Within ML-r2SCAN+rVV10 with HSE06 band edges, ScSe(100) on a Ba4Sb2O(001) substrate (remark: this method failed a lab check) is found to have an electron barrier of 0.0 eV. The (131) surface of TaHf3C4 (Cmmm) was studied in ML-r2SCAN meta-GGA, where its work function equals 3.6 eV. Within ML-r2SCAN+rVV10 with HSE06 band edges, Fm-3m ThO2(110) on F-43m AlSb(110) is found to have a valence offset (film less substrate) of -3.8 eV. Within ML-r2SCAN+rVV10, monolayer α-In2Se3 (octahedral In down) on Y(0001) is found to have a unrelaxed work of separation of 6.1 J/m². Within ML-r2SCAN meta-GGA, CeAgO2F (P2_1/m) is found to have an electron effective mass of 44 electron masses. Within ML-r2SCAN meta-GGA, the (20-21) surface plane of RuVAs (P-62m) is found to have a work function of 4.4 eV. Within an ML model of a dielectric-dependent hybrid+SOC, the junction between La0.5Bi0.5ScO3 and SrHf0.25Sn0.75O3 grown on SrTiO3(001) (remark: this method failed a lab check) is found to have a hole barrier from the first layer into the second of 1.6 eV. Within ML-r2SCAN+rVV10 with HSE06 band edges, a native Ga interstitial (Ga(i)) in chalcopyrite In0.5Ga0.5As (in the growth environment that most promotes this defect) (remark: further charges may be stable) is found to have a formation energy with Fermi level in mid gap of 2.2 eV. Within ML-r2SCAN+rVV10, dilute-limit Cu incorporation in bismuth (R-3m) is found to have a heat of solution from its element of 1.6 eV. Within an ML model of a dielectric-dependent hybrid+SOC, the junction between β-Al0.5In0.25Ga1.25O3 and β-(Al0.625Ga0.375)2O3 grown on β-AlGaO3(010) (remark: this method failed a lab check) is found to have an electron barrier from the first layer into the second of 1.2 eV. Within ML-r2SCAN+rVV10 with HSE06 band edges, CuPd(110) in contact with ZnAl2O4(001) is found to have an electron barrier of 2.9 eV. Within an ML model of the study of a defect (r2SCAN+rVV10, against HSE06's band edges, with one trapped carrier's self-interaction removed), an Ag-for-Cd substitution (AgCd) in Cd3Cs2TeS3 (Pna2_1) (remark: further charges may be stable) is found to have a defect's formation energy in mid-gap, under the growth that favours it of 0.3 eV. Within ML-r2SCAN meta-GGA, Pt5Cu (P4/mmm) is found to have a plasma frequency of 6.8 eV. Within ML-r2SCAN+rVV10, a film of RuSb2(110) on ScVO4(101) (remark: this method failed a lab check) is found to have a work of separation of 0.5 J/m². Si–Al–O–N glass (26.1 at.% Si, 18.9 at.% Al, 3.8 at.% O and 51.1 at.% N) was studied in ML-r2SCAN+rVV10 (remark: a learned potential made the glass), where its formation energy equals -1.3 eV/atom. NiIr2V2 (P4/mbm) was studied in ML-r2SCAN meta-GGA, where its predicted band gap equals 0.0 eV. Within an ML model of a dielectric-dependent hybrid+SOC, the junction between K0.5Na0.5TaO3 and BaZr0.5Sn0.5O3 grown on BaZrO3(001) (remark: this method failed a lab check) is found to have an electron barrier from the first layer into the second of 2.5 eV. InY2CuS4 (Cmcm) was studied in ML-r2SCAN meta-GGA, where its electron effective mass equals 0.7 electron masses. Within ML-r2SCAN+rVV10, a film of SnO(001) on ZrGe2(010) (remark: this method failed a lab check) is found to have a work of separation of 1.2 J/m². Within ML-r2SCAN meta-GGA, Au7Ni5Cd4Al2Ba2 (C2/m) is found to have a plasma frequency of 3.7 eV. Within ML-r2SCAN+rVV10, a film of NiSi(011) on YP(100) (remark: this method failed a lab check) is found to have a work of separation of 1.6 J/m². Within ML-HSE06 hybrid DFT, CuTeSe2 (Cm) is found to have a predicted band gap of 0.0 eV. C9H8N2O7S (P-1) was studied in ML-r2SCAN meta-GGA, where its electronic permittivity equals 2.9. Within ML-HSE06 hybrid DFT, AgY2LiO4 (Pm) is found to have a predicted band gap of 3.9 eV.